Machine-learning estimates, not calculations

| Crystal | Space group | System | Method | Remark | Result |
|---|---|---|---|---|---|
| hafnium zirconate | Pc | Y_Hf–Ca_Hf center, modeled as an ordered alloy | ML-predicted HSE06 hybrid DFT | - | binding energy for Fermi energy at mid-gap (positive means attraction) -0.32 eV |
| theta-aluminium oxide | - | Mg_Al–C_O center | ML-predicted HSE06 hybrid DFT | - | binding energy for C_O^{•••} + Mg_Al′ ⇌ (C_O–Mg_Al)^{••} (positive means attraction) 2.11 eV |
| aluminium nitride | - | Ge_Al–Fe_Al center | surrogate HSE06 hybrid DFT | - | binding energy for Fe_Al′ + Ge_Al′ ⇌ (Fe_Al–Ge_Al)′′ (positive means attraction) -0.07 eV |
| gallium(III) nitride | - | H_i–Co_i center | ML-HSE06 hybrid DFT | shallow levels aren't counted | charge-state transition level (3+/2+) under the CBM 2.56 eV |
| gallium(III) phosphide | - | Ni_i–Mg_Ga center | ML-predicted HSE06 hybrid DFT | - | binding energy for Fermi energy at the conduction band edge (positive means attraction) 0.23 eV |
| titanium disilicide | Fddd | barium–vacancy pair moving on the silicon sublattice, C54 | ML-predicted r2SCAN meta-GGA | - | migration barrier 2.08 eV |
| baddeleyite (zirconium oxide) | - | Y_Zr–W_Zr center | ML-estimated HSE06 hybrid DFT | - | binding energy for W_Zr^{••} + Y_Zr′ ⇌ (W_Zr–Y_Zr)^{•} (positive means attraction) 0.58 eV |
| zinc telluride | - | V_Zn–Ge_Zn center | ML-HSE06 hybrid DFT | - | binding energy for Ge_Zn^{×} + V_Zn′′ ⇌ (Ge_Zn–V_Zn)′′ (positive means attraction) 0.12 eV |
| alpha-quartz SiO2 | P3221 | Be on Si's site next to Zr on Si's site | ML-estimated HSE06 hybrid DFT | - | binding energy for Be_Si^{×} + Zr_Si^{×} ⇌ (Be_Si–Zr_Si)^{×} (positive means attraction) 1.2 eV |
| elemental silicon | - | Li_i–Li_Si center | ML-predicted HSE06 hybrid DFT | - | binding energy for neutral defects (positive means attraction) 1.77 eV |
| hafnium dioxide | Pca2_1 | La_Hf–B_Hf center | ML-HSE06 hybrid DFT | - | binding energy for B_Hf^{×} + La_Hf^{×} ⇌ (B_Hf–La_Hf)^{×} (positive means attraction) 1.65 eV |
| carborundum | P6_3mc | Co_i diffusion, 4H, +1 charge state | ML-predicted r2SCAN meta-GGA | - | migration barrier 2.23 eV |
| α-stannous oxide | - | In_Sn–B_Sn center | ML-HSE06 hybrid DFT | - | binding energy for Fermi energy at mid-gap (positive means attraction) 0.39 eV |
| indium gallium zinc oxide | P2/m | W_i diffusion, ordered crystalline, +2 charge state | ML-r2SCAN meta-GGA | - | migration barrier 1.22 eV |
| yttrium aluminum garnet | Ia-3d | As_i diffusion, garnet, +1 charge state | ML-HSE06 hybrid DFT | - | migration barrier 0.82 eV |
| tetragonal strontium titanium oxide | I4/mcm | F_O–Cu_Sr center | ML-estimated HSE06 hybrid DFT | - | binding energy for Cu_Sr^{×} + F_O^{•} ⇌ (Cu_Sr–F_O)^{•} (positive means attraction) 0.09 eV |
| zirconium orthosilicate | I4_1/amd | As_i diffusion, zircon-type, -1 charge state | ML-predicted r2SCAN meta-GGA | - | migration barrier 0.61 eV |
| bixbyite In2O3 | Ia-3 | C on O's site next to interstitial O | ML-estimated HSE06 hybrid DFT | - | binding energy for C_O^{••••} + O_i^{×} ⇌ (C_O–O_i)^{••••} (positive means attraction) 3.01 eV |
| zinc(II) selenide | - | carbon–vacancy pair moving on the selenium sublattice, +2 charge state | estimated r2SCAN meta-GGA | - | migration barrier 1.64 eV |
| anatase TiO2 | I41/amd | Ge on Ti's site next to interstitial Mn | estimated HSE06 hybrid DFT | - | binding energy for Ge_Ti^{×} + Mn_i^{×} ⇌ (Ge_Ti–Mn_i)^{×} (positive means attraction) 0.17 eV |
| cadmium(II) telluride | - | Pd_i diffusion, neutral | ML-HSE06 hybrid DFT | - | migration barrier 0.47 eV |
| hexagonal La2O3 | P-3m1 | K on La's site next to interstitial Fe | ML-predicted HSE06 hybrid DFT | shallow levels aren't counted | charge-state transition level (0/-) referenced to the VBM 2.81 eV |
| gallium(III) arsenide | - | Nb_Ga–Ga_As center | ML-estimated HSE06 hybrid DFT | - | binding energy for Ga_As′ + Nb_Ga^{••} ⇌ (Ga_As–Nb_Ga)^{•} (positive means attraction) 1.24 eV |
| 2H-molybdenum(IV) sulfide | P6_3/mmc | Re_Mo–Ag_Mo center | ML-predicted HSE06 hybrid DFT | - | binding energy for Ag_Mo′ + Re_Mo^{•} ⇌ (Ag_Mo–Re_Mo)^{×} (positive means attraction) 0.61 eV |
| diamond-cubic Ge | Fd-3m | Mg on Ge's site next to interstitial F | surrogate HSE06 hybrid DFT | - | binding energy for Mg_Ge′′ + F_i^{•} ⇌ (Mg_Ge–F_i)′ (positive means attraction) 1.31 eV |
| wurtzite beryllia | P6_3mc | Si_Be–B_Be center | ML-predicted HSE06 hybrid DFT | shallow levels aren't counted | charge-state transition level (+/-) under the CBM 2.52 eV |
| indium(III) phosphide | - | Si_P–C_P center | estimated HSE06 hybrid DFT | shallow levels aren't counted | charge-state transition level (2+/2-) referenced to the VBM 0.42 eV |
| β-trisilicon tetranitride | - | V_N–Be_Si center | ML-estimated HSE06 hybrid DFT | - | binding energy for Be_Si′′ + V_N^{×} ⇌ (Be_Si–V_N)′′ (positive means attraction) 1.08 eV |
| diamond (carbon) | - | Sb_C–Al_C center | estimated HSE06 hybrid DFT | - | binding energy for Al_C^{×} + Sb_C^{•} ⇌ (Al_C–Sb_C)^{•} (positive means attraction) 0.55 eV |
| magnesia | - | N_O–C_O center | ML-estimated HSE06 hybrid DFT | shallow levels aren't counted | charge-state transition level (5+/3+) under the CBM 5.53 eV |
| hafnium orthosilicate | I4_1/amd | W_Hf–Lu_Si center | ML-estimated HSE06 hybrid DFT | - | binding energy for Fermi energy at the conduction band edge (positive means attraction) -0.89 eV |
| β-gallia | - | P_O–F_O center | surrogate HSE06 hybrid DFT | - | binding energy for F_O^{•} + P_O^{•} ⇌ (F_O–P_O)^{••} (positive means attraction) -0.14 eV |